Crystal & Symmetry & Case & Functional & Remark & Result \\
\hline
F-43m LuNiSb(110) on Pm-3m BaSnO3(110) & - & - & ML-r2SCAN+rVV10 with HSE06 band edges & - & valence offset (film less substrate) 3.25 eV \\
Ir & #225 & isolated Rh solute atom & ML-DFT-r2SCAN & - & heat of solution from its element -0.09 eV \\
Y15Mg2Ga3Ir10 intermetallic & #12 & - & ML-DFT-r2SCAN & - & phonon-limited resistivity at 300 K 84 μΩ cm \\
1L-Bi2Se3 contacted by NbC(100) & - & - & ML-r2SCAN+rVV10 & - & unrelaxed work of separation 0.66 J/m² \\
Sr3O(CO4) & I4/mcm & - & ML-DFT-r2SCAN & - & hole mass 1.75 m_e \\
melt-quenched amorphous Si–Al–O–N (27.7 at.% Si, 13 at.% Al, 27.9 at.% O and 31.4 at.% N) & - & - & ML-r2SCAN+rVV10 & a learned potential made the glass & formation energy -1.96 eV/atom \\
La0.5Y0.5Al0.25Ga0.75O3/Sr0.5Ca0.5HfO3 on SrTiO3(001) & - & - & an ML model of a dielectric-dependent hybrid with spin–orbit coupling & this method failed a lab check & hole barrier from the first layer into the second 0.34 eV \\
melt-quenched amorphous Si–Mg–Y–O (23.4 at.% Si, 12.1 at.% Mg, 2.3 at.% Y and 62.3 at.% O) & - & - & ML-DFT-r2SCAN & a learned potential made the glass & predicted gap with tail states 4.46 eV \\
R-3m B13C2(01-12) on Fd-3m YRh2(100) & - & - & ML-r2SCAN+rVV10 & this method failed a lab check & work of separation 4.37 J/m² \\
crystalline Ta on amorphous HfSiO4 with 4.5 O/nm² between them & - & - & ML-DFT-r2SCAN & a learned potential made the glass & unrelaxed work of separation 1.71 J/m² \\
amorphous Si27S73 & - & - & ML-DFT-HSE06 & a learned potential made the glass & predicted gap without tail states 3.82 eV \\
Fm-3m CrN(100) on R-3c Al2O3(01-12) & - & - & ML-r2SCAN+rVV10 with HSE06 band edges & - & valence offset (film less substrate) 3.03 eV \\
Hg12Te4P2Se9 & #2 & vacant Se site & ML-DFT-HSE06 & further charges may be stable & transition level above valence band (0/-1) 0.84 eV \\
Ge2ON2 & #38 & - & ML-DFT-r2SCAN & - & predicted band gap 3.25 eV \\
VYCaBaO6 & #7 & - & ML-DD-RSH-CAM with spin-orbit coupling & - & predicted band gap 4.38 eV \\
fcc Ag & - & isolated Te solute atom & ML-DFT-r2SCAN & - & heat of solution from its element 0.27 eV \\
Pr2TeSe2 & #62 & Te self-interstitial & ML-DFT-HSE06 & further charges may be stable; 4f levels left out & transition level above valence band (+1/0) 0.36 eV \\
Ho3Pt4Al7 intermetallic & #12 & - & ML-DFT-r2SCAN & - & bulk modulus 127 GPa \\
TiN(100)/Nb3Ge(100) & - & - & ML-r2SCAN+rVV10 & this method failed a lab check & work of separation 2.46 J/m² \\
magnesium silicide MgSi4 & #62 & Mg vacancy hopping, path: the easiest & ML-HSE06 on a learned potential's paths & - & migration barrier 0.57 eV \\
CuZn(110) coating on CaO(001) (rock salt type) & - & - & ML-r2SCAN+rVV10 & this method failed a lab check & work of separation 0.78 J/m² \\
Ca3RuCu2 intermetallic & #193 & (10-10)-oriented surface & ML-DFT-r2SCAN & - & work function 2.52 eV \\
AlInP2(001) [zincblende (100)]/KZnF3(100) heterointerface & - & - & ML-r2SCAN+rVV10 with HSE06 band edges & - & valence offset (film less substrate) 2.61 eV \\
Nb5P3 & Pnma & - & ML-DFT-r2SCAN & - & shear modulus 97 GPa \\